A fitted model's guesses for known or invented materials (not calculations)

Task: estimate the ML-r2SCAN result for amorphous SiO2/HfO2 with an oxide layer of 75% Th and 25% Pb (remark: a learned potential made the glass; this method failed a lab check; the HfO2 is largely crystalline).
Answer: threshold shift -0.498 V

Q: What does ML-HSE06 give for Ca$_4$AgAuN$_2$ (Amm2, No. 38)?
A: The predicted band gap is 0.00 eV.

Q: What does ML-r2SCAN give for the interface between crystalline CdZrN$_2$ and a-HfO$_2$, with 4.5 O/nm² at the interface (remark: a learned potential made the glass; this method failed a lab check)?
A: The effective work function is 4.39 eV.

Task: estimate the ML-r2SCAN result for melt-quenched amorphous 86.9La$_2$O$_3$–13.1TiO$_2$ (mol%) (remark: a learned potential made the glass).
Answer: static dielectric constant 26.4

Task: estimate the ML-HSE06 with spin–orbit coupling result for the In$_{0.75}$Al$_{0.1875}$Ga$_{0.0625}$As–InAs heterointerface (substrate: AlAs$_{0.0625}$Sb$_{0.9375}$(001)) (remark: this method failed a lab check).
Answer: hole barrier from the first layer into the second 0.00 eV

Q: What does ML-r2SCAN+rVV10 give for Si$_{10}$H$_{12}$Br$_4$N$_2$Pb (C2/m, No. 12)?
A: The electron effective mass is 0.84 m_e.

Task: estimate the ML-r2SCAN result for MnNi$_5$Sn$_6$ (Immm, No. 71).
Answer: bulk modulus 112 GPa

Task: estimate the ML-r2SCAN with HSE06 band edges result for La$_2$Ni$_3$/Si (111) (remark: this method failed a lab check).
Answer: electron barrier 0.42 eV